# Surrogate-model predictions for materials that may not exist (not simulated directly)

ML-r2SCAN meta-GGA run on Zr3NbAs2P2 in P3m1 finished: modulus of rigidity (G) = 84 GPa
ML-r2SCAN and HSE06 run on InGeTe3 in R-3 finished: static relative permittivity = 17
ML-r2SCAN meta-GGA run on intermetallic Mo7Y in Pm-3 finished: electrical resistivity at 300 K = 36 μΩ cm
ML-r2SCAN meta-GGA run on ScHo2Sb in Cmcm finished: intraband plasma frequency = 2.0 eV